Surrogate-model predictions for possibly hypothetical materials (not first-principles results)

ML-DFT-r2SCAN gives Ag6TeSiO8 in I41/amd a rigidity modulus of 26 GPa.
ML-RPBE gives the (110) cubic AlAu surface in #221 a H adsorption energy (RPBE) of 0.1 eV.
ML-r2SCAN with HSE06 band edges predicts that the YNi5–4H-SiC(0001) interface (remark: this method failed a lab check) has a barrier height ΦBn of 1.5 eV.
ML-r2SCAN with HSE06's shift gives amorphous 57.3SiO2·38.5BaO·4.2Nb2O5 (remark: a learned potential made the glass; this method failed a lab check) a predicted Tauc gap of 5.0 eV.
ML-DFT-r2SCAN predicts that the (110) monoclinic S6Si2Sn surface in #15 has a VBM depth below vacuum of 6.3 eV.
ML-optB86b-vdW gives SiGe3Se10 in R-3m a predicted VBM–CBM gap of 0.0 eV.
ML-r2SCAN+rVV10 with HSE06 band edges predicts that an orthorhombic Sb2S3(100)/TiO2(100) (P42/mnm) stack has a valence band discontinuity ΔEv (positive if higher in Sb2S3) of 2.0 eV.
ML-DFT-r2SCAN gives tetragonal Fr2H5Mn in #107 an effective mass of electrons of 1.6 m₀.
ML-DFT-r2SCAN predicts that the (100) cubic CCrSm3 surface in #221 has a surface formation energy of 0.9 J m⁻².
ML-r2SCAN+rVV10 with HSE06 band edges predicts that a rocksaline MgMoN2(0001)/trigonal GeO2(10-10) stack has a valence band discontinuity ΔEv (positive if higher in MgMoN2) of 4.6 eV.
ML-r2SCAN+rVV10 predicts that monoclinic PSbV in #3 has a predicted VBM–CBM gap of 0.0 eV.
an ML model of the study of a defect (r2SCAN, against HSE06's band edges) predicts that zinc at the hafnium position in orthorhombic CdHfN2 in #33 (remark: further charges may be stable) has a defect formation energy (DFE) with EF at the center of the band gap, under defect-favoring growth conditions of 3.4 eV.
ML-DFT-HSE06 predicts that trigonal KSbTe2Zr2 in #164 has a predicted VBM–CBM gap of 0.0 eV.
ML-DFT-HSE06 predicts that As vacancy in CuAlSnGeAs4 in I-4 (remark: further charges may be stable) has a (+1/0) thermodynamic transition level above the valence band edge of 0.2 eV.
ML-DFT-r2SCAN gives Sc2PtGe2 in P4/mbm a ΔHf of -1.0 eV per atom.
ML-DFT-r2SCAN predicts that the (101) tetragonal Au3Hf2Pt13Zr2 surface in #139 has a *H2O adsorption energy ΔE from r2SCAN of -0.9 eV.
ML-PBEsol+U gives monoclinic Ag5F13OSn in #4 an ε(0) of 9.
ML-r2SCAN+rVV10 with HSE06 band edges gives the Nb(110)–scheelite-structured SrMoO4(112) interface a barrier height ΦBn of 0.7 eV.
ML-DFT-HSE06 predicts that the (001) surface of ZnSiAsP in Cc (from the bulk band edges) has a VBM depth below vacuum of 5.5 eV.
ML-DFT-r2SCAN gives tetragonal Ba4CaCu5 in #123 a plasma energy ħω_p of 4.1 eV.
ML-DFT-r2SCAN gives tetragonal GeO4Pt in #109 (remark: without LO-TO splitting) a highest Γ-point phonon frequency of 809 cm-1.
ML-DFT-r2SCAN predicts that rhombohedral Ga4Ni3PdY2 in #160 has a bulk modulus of 118 GPa.
ML-DFT-r2SCAN predicts that Rb2W2O7 in P-1 has an ε(0) of 8.
ML-GW (G0W0@r2SCAN) predicts that trigonal Ge2O8PaRb3 in #164 has a predicted VBM–CBM gap of 6.1 eV.
ML-r2SCAN+rVV10 predicts that tetragonal Ca4As2O(001) with a tetragonal CuAu(001) overlayer (remark: this method failed a lab check) has a work of separation of 1.6 J m⁻².
ML-r2SCAN+D3 predicts that amorphous As10Se43S47 (remark: a learned potential made the glass) has a ΔEf of 0.1 eV per atom.
ML-DFT-r2SCAN predicts that a pair of Cu_Ti and Ti_Cu antisite defects in orthorhombic Cu2O5Ti in #74 (charge: 0) has a swap energy ΔE_swap for two nearby atoms of 0.6 eV.
ML-DFT-r2SCAN predicts that the ScPt–β-Ga2O3(100) interface has an interfacial energy σ of -3.2 J m⁻².
an ML model of a learned potential gives amorphous Sb40Ge12Se48 a volumetric mass density of 5.2 g/cm3.
ML-r2SCAN+rVV10 gives the (10-11) rhombohedral O17Sr7V4 surface in #166 a VBM depth below vacuum of 5.2 eV.
ML-DFT-r2SCAN gives the (112) surface of C16H11NO3 in P-1 a VBM depth below vacuum of 5.6 eV.
ML-DFT-r2SCAN gives platinum containing dissolved manganese at 450 kelvin a GB segregation free energy of 0.1 eV.